Estimates for ideal, clean interfaces

| formula | functional | remark | work of separation W_sep [J m-2] |
|---|---|---|---|
| P-421c Pd4Se(110) on Fm-3m ThN(100) | ML-estimated r2SCAN+rVV10 | - | 3.6 |
| P42/mnm Bi2MgO6(100) on Pnma LaLuO3(100) | ML-estimated r2SCAN+rVV10 | - | 1.95 |
| W (110) (Im-3m)/tetragonal SrZnF4 (101) interface | ML-estimated r2SCAN+rVV10 | this method failed a lab check: work of separation | 1.38 |
| cubic Pt (100)/hexagonal Sr (10-11) interface | ML-estimated r2SCAN+rVV10 | - | 3.27 |